Surrogate-model predictions

tetragonal FePt (100)/hexagonal LaZn5 (0001)
functional: surrogate r2SCAN+rVV10
work of separation: 3.38 J/m²

rhombohedral AlF3 (01-12)/rhombohedral Ga2O3 (10-11)
functional: surrogate r2SCAN+rVV10
work of separation: 1.04 J/m²

Ti2N (101) covered by Sr (001)
functional: surrogate r2SCAN+rVV10
remark: this method has passed no lab check, and failed one on pairs that react
work of separation: 1.42 J/m²

tetragonal Sn (101)/monoclinic HfTe3 (001)
functional: surrogate r2SCAN+rVV10
work of separation: 0.64 J/m²

orthorhombic PtSi (101)/cubic LiI (111)
functional: surrogate r2SCAN+rVV10
remark: this method failed a lab check: work of separation
work of separation: 0.55 J/m²

cubic LaPd3 (100)/hexagonal MoC (10-10)
functional: surrogate r2SCAN+rVV10
work of separation: 4.03 J/m²

P4/mmm TiAl(101) on P6/mmm YCo5(10-10)
functional: surrogate r2SCAN+rVV10
work of separation: 4.67 J/m²

hexagonal Ti3Se4 (10-10)/cubic Au (111)
functional: surrogate r2SCAN+rVV10
work of separation: 1.47 J/m²